Estimates, from a fitted model

# ML-estimated fundamental gap [electron volts]; ML-estimated compression modulus [GPa]; ML-estimated static permittivity; ML-estimated thermal conductivity [W/m·K]; ML-estimated volume per atom [Å³]
LiSn0.8Ge0.2P = 1.03 41 16 2.68 20.7
CsLaGeSe4 (P212121) = 2.54 20 11 0.68 32.0
Ir2NaF7 = 2.54 63 5.8 2.43 12.63
Ge6P2Pb4O21 = 4.21 76 19 1.36 13.54
Cd0.4Hg0.6S = 1.52 54 14 1.30 24.9
BaMgGeSe4 = 2.48 30 10 0.95 28.8
Bi1.99La0.01O3 = 2.88 57 39 1.20 16.61
YNa3F6 = 10.01 45 6.6 2.78 13.78
SmSbTe2O = 0.56 49 50 1.10 26.0
K0.85Na0.15BeH3 (Pm-3m, cubic) = 5.11 22 7.0 4.15 12.76
In0.53Ga0.37Al0.1As0.95P0.05 (F-43m, cubic) = 0.99 67 14 4.59 25.1
Ce2Sc6EuSbS13 = 1.40 77 21 1.27 21.8
Hg4SiS6Co0.0048Ni0.0002 (Cc, monoclinic) = 1.94 44 19 0.54 23.0
Zr0.94Ge0.06O2 = 5.41 190 24 5.2 11.37
PtNa2Cl6O18 = 3.38 19 5.4 1.52 14.35
Ge0.1Pb0.94Se0.9S0.06 = 0.29 49 240 0.90 28.3
Al2MgO2S2 = 5.00 110 9 4.60 14.39
Sr0.0529Ba1.7111H2.529I = 3.08 26 10 1.58 24.3
Ba0.99La0.01SnO3 = 3.30 170 20 8.6 13.92
SiNiTe6 (Cmce, orthorhombic) = 0.36 29 20 3.08 28.9
Bi1.23Ga0.77HgSe4 (I-4, tetragonal) = 1.19 35 33 0.431 27.2
FePrS3 = 0.69 77 23 1.49 19.94
Rh0.15Ir0.85As2 = 1.01 180 25 13.3 17.21
Na2In2Si0.1Ge0.9Se6 = 2.48 22 9 0.92 28.4